Calculated results with some random noise added

According to approximate DFT-HSE06, C on Ga's site next to interstitial N in wurtzite GaN (P63mc) has an E<sub>bind</sub> (> 0 is attractive) for Fermi level in the middle of the gap of 2.51 eV.

According to approximate DFT-HSE06, an Y dopant on a Zr site paired with a N dopant on an O site (Y<sub>Zr</sub>–N<sub>O</sub>) in HZO (#7) (an ordered alloy) (remark: the host may rearrange around N_O–Y_Zr(+4); N_O–Y_Zr(+4) may not be converged; the host may rearrange around N_O(+5); N_O(+5) may not be converged) has an E<sub>bind</sub> (> 0 is attractive) for N<sub>O</sub>[5+] + Y<sub>Zr</sub>[-] -> (N<sub>O</sub>-Y<sub>Zr</sub>)[4+] of 0.8 eV.